Estimates for ideal, clean interfaces

Crystal	Theory	Remark	Work of interfacial separation [J/m²]
VN (100) with a TaN (10-10) [P-6m2] overlayer	ML-predicted r2SCAN+rVV10	-	3.2
YPt2 (110) with a Cu15Si4 (110) overlayer	ML-predicted r2SCAN+rVV10	-	3.3
P63/mmc NiSb(10-10) on P-3m1 La2O3(0001)	ML-predicted r2SCAN+rVV10	this method failed a lab check: work of separation	0.4
AlPO4 (0001) with a Cu (100) overlayer	ML-predicted r2SCAN+rVV10	this method failed a lab check: work of separation	1.2